A machine-learned model estimated all of the following values to approximate the stated functional; they are not calculations or measurements. Some random noise has been added.

In estimated r2SCAN, the bulk-to-interface transfer energy (dopant energy at the best interface site minus that in the semiconductor) associated with the Nb_i defect at the junction of Li and SiGe(100) (remark: an idealized interface) is -0.6 eV.
Note that the estimated r2SCAN segregation energy (final minus initial energy as the dopant leaves the semiconductor interior for the best interface site) for an interface between LaGe (relaxed from COD 7222537) and Si(110) containing S substituting for Si (remark: an idealized interface) is -3.4 eV.
Result for the Pt(111)/GeO₂(101) (rutile type) interface after the addition of B at 0.54 monolayer coverage (remark: not checked against measurements), estimated r2SCAN level, work of separation (relaxed, with the impurity staying on whichever surface gives the lower energy): about 1.5 J/m².
Density functional theory with estimated HSE06 puts the binding energy (positive if they attract) (between neutral defects) for Al on Ge's site next to C on Ge's site in diamond-cubic Ge (Fd-3m) at 0.7 eV.
Within the estimated HSE06 approximation, the binding energy (positive if they attract) (between neutral defects) for a pair made of aluminum at an interstitial site and oxygen on the germanium site (Alᵢ–O_Ge) in zincblende Si₀.₅Ge₀.₅ (F4̄3m, No. 216, an ordered alloy) takes the value about 3.9 eV.
Going by estimated r²SCAN+rVV10, the work of separation (relaxed, with the impurity staying on whichever surface gives the lower energy) for the Sn(100)/rhombohedral trifluoride-type AlF₃(011̄2) boundary decorated with N at 0.40 monolayer coverage (remark: this method failed a lab check: a work of adhesion's change between two substrates) should be 0.18 J/m².
The short answer is that the estimated HSE06 pair binding energy (neutral defects, energy cost of separating the pair) for interstitial Cr next to interstitial Nb in 3C-SiC (F-43m) is about 2.5 eV.
Estimated r²SCAN+rVV10 predicts the relaxed separation work (lower of the values for leaving the impurity on the film or on the substrate) for the Pt(001)/delafossite-type PtCoO₂(112̄0) interface with 1.2e15 Si atoms per square centimetre (remark: this method has passed no lab check, and failed one on pairs that react) to be 2.91 J/m².
This section concerns Sb(0001) on tugarinovite-type WO₂(111) with Cl at 3.6 atoms per nm² between them (remark: not checked against measurements), whose interfacial work of separation (both surfaces relaxed, impurity retained by the one that binds it more strongly) in estimated r2SCAN is 0.1 J/m².
The estimated r2SCAN functional places the interfacial dopant segregation energy for the a-Ga₂O₃/Si₃Ge(001) heterointerface hosting the Hf interstitial (remark: an idealized interface; a learned potential made the glass) at about -4.9 eV.
